Al0.6875Ga0.3125N/In0.1875Al0.125Ga0.6875N heterojunction on Al0.75Ga0.25N(10−10) | ML-HSE06 + SOC (remark: this method failed a lab check) | CBO (In0.1875Al0.125Ga0.6875N relative to Al0.6875Ga0.3125N): -1.1 eV
In0.4375Ga0.5625As/Hg0.125Mg0.875S0.5625Se0.4375 heterojunction on AlP0.25Sb0.75(001) | ML-HSE06 + SOC (remark: this method failed a lab check) | CBO (Hg0.125Mg0.875S0.5625Se0.4375 relative to In0.4375Ga0.5625As): 0.7 eV
In0.0625Ga0.9375As0.5625Sb0.4375/Al0.5Ga0.5As0.3125Sb0.6875 heterojunction on InP(001) | ML-HSE06 + SOC (remark: this method failed a lab check) | CBO (Al0.5Ga0.5As0.3125Sb0.6875 relative to In0.0625Ga0.9375As0.5625Sb0.4375): 0.6 eV
In0.5Ga0.5P/InP heterojunction on GaAs(001) | ML-HSE06 + SOC (remark: this method failed a lab check) | CBO (InP relative to In0.5Ga0.5P): -0.3 eV
In0.25Al0.1875Ga0.5625As/In0.375Al0.625As0.875P0.125 heterojunction on GaAs(001) | ML-HSE06 + SOC (remark: this method failed a lab check) | CBO (In0.375Al0.625As0.875P0.125 relative to In0.25Al0.1875Ga0.5625As): 0.3 eV
Zn0.1875Cd0.8125Se/ZnSe0.625Te0.375 on CdSe0.75Te0.25(110) | ML-HSE06 + SOC (remark: this method failed a lab check) | CBO (ZnSe0.625Te0.375 relative to Zn0.1875Cd0.8125Se): 0.4 eV
Al0.1875Ga0.8125P/Cd0.1875Mg0.8125S heterojunction on GaP(001) | ML-HSE06 + SOC (remark: this method failed a lab check) | CBO (Cd0.1875Mg0.8125S relative to Al0.1875Ga0.8125P): -0.1 eV
In0.375Ga0.625As/AlAs0.375P0.625 heterojunction on GaAs(001) | ML-HSE06 + SOC (remark: this method failed a lab check) | CBO (AlAs0.375P0.625 relative to In0.375Ga0.625As): 0.2 eV
InP/In0.5Al0.3125Ga0.1875As on In0.5625Ga0.4375As(001) | ML-HSE06 + SOC (remark: this method failed a lab check) | CBO (In0.5Al0.3125Ga0.1875As relative to InP): 0.0 eV
In0.3125Ga0.6875As/Al0.125Ga0.875As0.6875Sb0.3125 heterojunction on InP(001) | ML-HSE06 + SOC (remark: this method failed a lab check) | CBO (Al0.125Ga0.875As0.6875Sb0.3125 relative to In0.3125Ga0.6875As): 0.4 eV
MgS/GaSb heterojunction on InAs(001) | ML-HSE06 + SOC (remark: this method failed a lab check) | CBO (GaSb relative to MgS): -0.3 eV
In0.1875Ga0.8125As0.6875Sb0.3125/In0.375Al0.625As heterojunction on InP(001) | ML-HSE06 + SOC (remark: this method failed a lab check) | CBO (In0.375Al0.625As relative to In0.1875Ga0.8125As0.6875Sb0.3125): 0.4 eV